A fitted model's guesses for materials that may not exist

[ML-r2SCAN] sodium yttrium sulfate (NaY(SO4)2) [I-4]: hole mass = 5.5 m_e
[ML-r²SCAN+rVV10 with HSE06 band edges] single-layer α-In2Se3 (octahedral In down)/1T-TaSe2 interface (remark: this method failed a lab check): electron barrier = -0.13 eV
[ML-r²SCAN+rVV10 with HSE06 band edges] Fm-3m LiF(100) on P42/mnm ZnF2(101): valence offset (film less substrate) = -0.65 eV
[ML-r²SCAN+U] NbCrCoO4 [Imma]: bulk modulus = 181 GPa
[ML-r2SCAN] In2Y3 [P6_3/mmc], neutral yttrium-site vacancy, Y-rich: defect formation energy = 1.75 eV
[ML-r²SCAN+rVV10] FeSrP [P4/nmm]: plasma frequency = 1.55 eV
[ML-HSE06, on the structure from r²SCAN+U] Sr4B6O13 [Cc]: electronic permittivity = 2.57
[ML-r²SCAN+rVV10] (01-15) PrCsS2 surface [R-3m] (remark: 4f levels left out): ionization potential = 4.45 eV
[ML-r2SCAN] Rb2Cr6H4O21 [Amm2]: mean lattice thermal conductivity with one isotope of each element at 300 K by the Boltzmann equation in r2SCAN = 0.64 W/(m K)
[ML-r2SCAN] V3WLu2 [Immm]: predicted band gap = 0.00 eV
[ML-r2SCAN] Cu2Ni3O5 [C2/m], (001) surface: ionization potential = 4.47 eV
[ML-r²SCAN+U+rVV10] magnesium tungstate (MgWO4) [Cmcm], (001) surface: surface energy = 0.75 J/m²
[ML-r2SCAN] LuTa2N2 [P-3m1]: plasma frequency = 4.71 eV
[ML-r2SCAN] (102) MgAgSe surface [Cmcm]: adsorption energy of N by r2SCAN = 1.45 eV
[ML-r2SCAN] Sc2TiO5 [Cmc21]: energy of formation = -3.67 eV per atom
[ML-HSE06] Se18S82 glass (at.%) (remark: a learned potential made the glass): predicted gap without tail states = 3.11 eV